Machine-learning estimates, not calculations

Calculations on a sulfur dopant on an arsenic site neighboring a lanthanum dopant on a gallium site (S_As–La_Ga) in gallium monoarsenide with estimated HSE06 yield an Eb (energy cost of separating the pair) for p-type limit, EF = Ev of 0.37 eV.
Calculations on As on N's site next to Ti on Ga's site in wurtzite GaN in P63mc with ML-estimated HSE06 yield an Eb (energy cost of separating the pair) for neutral pair from neutral constituents of 0.29 eV.
With ML-HSE06, we obtain for Se on O's site next to Zn on In's site in bixbyite In2O3 in Ia-3 an Eb (energy cost of separating the pair) for (Se_O-Zn_In)⁻ formed from Se_O⁰ + Zn_In⁻ of 0.64 eV.
With ML-HSE06, we obtain for an yttrium dopant on a hafnium site neighboring a lutetium dopant on a hafnium site (Y_Hf–Lu_Hf) in o-hafnium(IV) oxide in Pca2₁ an Eb (energy cost of separating the pair) for (Lu_Hf-Y_Hf)²⁻ formed from Lu_Hf⁻ + Y_Hf⁻ of -0.16 eV.
Calculations on beryllium in an interstitial position neighboring a germanium dopant on a scandium site (Beᵢ–Ge_Sc) in cubic scandium sesquioxide in Ia-3 with ML-predicted HSE06 yield an Eb (energy cost of separating the pair) for (Ge_Sc-Beᵢ)³⁺ formed from Ge_Sc⁺ + Beᵢ²⁺ of -0.01 eV.
With ML-HSE06, we obtain for As on Si's site next to interstitial Fe in diamond cubic Si in Fd-3m an Eb (energy cost of separating the pair) for (As_Si-Feᵢ)²⁺ formed from As_Si⁺ + Feᵢ⁺ of -0.45 eV.
With surrogate HSE06, we obtain for a tantalum dopant on an aluminum site neighboring a silicon dopant on an aluminum site (Ta_Al–Si_Al) in aluminium nitride an Eb (energy cost of separating the pair) for (Si_Al-Ta_Al)⁰ formed from Si_Al⁺ + Ta_Al⁻ of 0.95 eV.
Calculations on copper in an interstitial position neighboring an arsenic dopant on a silicon site (Cuᵢ–As_Si) in alpha-quartz silicon(IV) oxide in P3₂21 with ML-predicted HSE06 yield an Eb (energy cost of separating the pair) for EF = Ev + Eg/2 of 1.2 eV.
With estimated HSE06, we obtain for a vacancy of Mg next to a vacancy of Mg in MgO in Fm-3m an Eb (energy cost of separating the pair) for (V_Mg-V_Mg)⁰ formed from V_Mg⁰ + V_Mg⁰ of 1.71 eV.
Calculations on hydrogen in an interstitial position neighboring a tin dopant on an aluminum site (Hᵢ–Sn_Al) in alpha-aluminum(III) oxide in R-3c with ML-estimated HSE06 yield an Eb (energy cost of separating the pair) for (Sn_Al-Hᵢ)²⁺ formed from Sn_Al⁺ + Hᵢ⁺ of -0.33 eV.
Calculations on vanadium in an interstitial position neighboring substitutional phosphorus in germanium with surrogate HSE06 yield an Eb (energy cost of separating the pair) for neutral pair from neutral constituents of 0.45 eV.
With ML-predicted HSE06, we obtain for C on O's site next to La on Hf's site in HfSiO4 in I41/amd an Eb (energy cost of separating the pair) for (C_O-La_Hf)²⁻ formed from C_O⁻ + La_Hf⁻ of -0.41 eV.
With estimated HSE06, we obtain for lithium in an interstitial position neighboring a zirconium dopant on a gallium site (Liᵢ–Zr_Ga) in CuAu-I ordered In₀.₅Ga₀.₅As (an ordered alloy) an Eb (energy cost of separating the pair) for (Zr_Ga-Liᵢ)²⁺ formed from Zr_Ga⁺ + Liᵢ⁺ of -0.24 eV.
With ML-HSE06, we obtain for the phosphorus vacancy neighboring a magnesium dopant on a gallium site (V_P–Mg_Ga) in gallium monophosphide an Eb (energy cost of separating the pair) for (Mg_Ga-V_P)²⁻ formed from Mg_Ga⁻ + V_P⁻ of 0.18 eV.
With ML-predicted HSE06, we obtain for a vanadium dopant on a germanium site neighboring an antimony dopant on a silicon site in zinc blende Si₀.₅Ge₀.₅ in F-43m (an ordered alloy) an Eb (energy cost of separating the pair) for (Sb_Si-vanadium_Ge)²⁺ formed from Sb_Si⁺ + vanadium_Ge⁺ of 0.05 eV.
With estimated HSE06, we obtain for a scandium dopant on a titanium site neighboring a lanthanum dopant on a titanium site (Sc_Ti–La_Ti) in anatase titanium(IV) oxide an Eb (energy cost of separating the pair) for (La_Ti-Sc_Ti)²⁻ formed from La_Ti⁻ + Sc_Ti⁻ of -0.12 eV.
Calculations on sodium in an interstitial position neighboring a beryllium dopant on a copper site (Naᵢ–Be_Cu) in red copper oxide in Pn-3m with ML-estimated HSE06 yield an Eb (energy cost of separating the pair) for neutral pair from neutral constituents of 0.14 eV.
Calculations on a sulfur dopant on an oxygen site neighboring a copper dopant on a gallium site (S_O–Cu_Ga) in monoclinic gallium sesquioxide with ML-estimated HSE06 yield an Eb (energy cost of separating the pair) for Fermi level at the host's own trapped hole's level of 3.36 eV.
Calculations on sodium in an interstitial position neighboring a strontium dopant on a tin site (Naᵢ–Sr_Sn) in tetragonal rutile tin(IV) oxide with ML-predicted HSE06 yield an Eb (energy cost of separating the pair) for (Sr_Sn-Naᵢ)⁻ formed from Sr_Sn²⁻ + Naᵢ⁺ of 1.11 eV.
With ML-estimated HSE06, we obtain for Ge on Si's site next to a vacancy of C in 3C-SiC in F-43m an Eb (energy cost of separating the pair) for neutral pair from neutral constituents of 0.45 eV.
Calculations on a tungsten dopant on an indium site neighboring an arsenic dopant on an indium site (W_In–As_In) in indium monophosphide with surrogate HSE06 yield an Eb (energy cost of separating the pair) for (As_In-W_In)⁰ formed from As_In⁰ + W_In⁰ of 0.4 eV.
Calculations on Sc on In's site next to interstitial H in InGaZnO4 in P2/m (an ordered alloy) with ML-predicted HSE06 yield an Eb (energy cost of separating the pair) for (Sc_In-Hᵢ)⁺ formed from Sc_In⁰ + Hᵢ⁺ of 0.19 eV.
Calculations on nitrogen in an interstitial position neighboring a molybdenum dopant on a germanium site (Nᵢ–Mo_Ge) in rutile germanium(IV) oxide in P4₂/mnm with surrogate HSE06 yield an Eb (energy cost of separating the pair) for neutral pair from neutral constituents of 1.77 eV.
With estimated HSE06, we obtain for Sn on Cd's site next to interstitial O in zinc-blende CdTe in F-43m an Eb (energy cost of separating the pair) for neutral pair from neutral constituents of 0.26 eV.